Learned estimates of DFT results for possibly hypothetical materials (not simulated directly).

formula; symmetry; theory; remark; result
ZnAg21Au7O22; Pmn21; ML-r²SCAN+rVV10; -; shear elastic modulus 13.4 GPa
amorphous Al-Si-Bi-O (cation ratio Al:Si:Bi = 61:24:15); -; ML-r²SCAN with HSE06's shift; "a learned potential made the glass; this method failed a lab check"; estimated optical gap E_opt from Tauc extrapolation 4.66 eV